Estimates for ideal, clean interfaces

When a W$_{2}$B(001) [I4/mcm]/Pd$_{3}$Sn(110) [Pm-3m] stack is calculated with surrogate r²SCAN+rVV10, the work of separation (WoS) is 4.39 J m⁻².
When NaF(110) (rock salt structure) with a Cu(001) overlayer is calculated with surrogate r²SCAN+rVV10 (remark: this method failed a lab check: a work of adhesion's change between two substrates), the interfacial cleavage energy is 0.57 J m⁻².
We ran surrogate r²SCAN+rVV10 on a Li(110) [Im-3m]/V(111) [Im-3m] stack and found that its work of separation (WoS) is 2.05 J m⁻².
We ran surrogate r²SCAN+rVV10 on Pm-3n Mo3Ga(100) on P-3m1 Ta2C(0001) and found that its work of separation (WoS) is 5.07 J m⁻².
We ran surrogate r²SCAN+rVV10 on a NdGa$_{2}$(10-12) [P6/mmm]/Ta$_{2}$C(01-11) [P-3m1] stack and found that its work of separation (WoS) is 2.64 J m⁻².
When P-62m Pt2Ge(10-11) on Pm-3m Ni3Si(100) is calculated with surrogate r²SCAN+rVV10, the work of separation (WoS) is 3.93 J m⁻².
We ran surrogate r²SCAN+rVV10 on a Ti$_{2}$O$_{3}$(11-20) [R-3c]/TaRu(101) [P4/mmm] stack and found that its work of separation (WoS) is 3.7 J m⁻².
We ran surrogate r²SCAN+rVV10 on an Al$_{5}$C$_{3}$N(0001) [P6$_{3}$/mmc]/CaO(100) [Fm-3m] stack and found that its work of separation (WoS) is 0.79 J m⁻².
When an AlGaN$_{2}$(100) [Pmc2$_{1}$] [wurtzite (11-20)]/RbO(011) [Immm] stack is calculated with surrogate r²SCAN+rVV10, the work of separation (WoS) is 0.51 J m⁻².
We ran surrogate r²SCAN+rVV10 on a Lu(10-10) [P6$_{3}$/mmc]/C(111) [Fd-3m] stack (remark: this method failed a lab check: work of separation) and found that its work of separation (WoS) is 5.49 J m⁻².
When an Os(10-11) [P6$_{3}$/mmc]/CuAu$_{3}$(111) [Pm-3m] stack is calculated with surrogate r²SCAN+rVV10, the work of separation (WoS) is 3.91 J m⁻².
When a Ni(100) [Fm-3m]/ZrGeO$_{4}$(001) [I4$_{1}$/a] stack is calculated with surrogate r²SCAN+rVV10 (remark: this method failed a lab check: work of separation), the work of separation (WoS) is 1.62 J m⁻².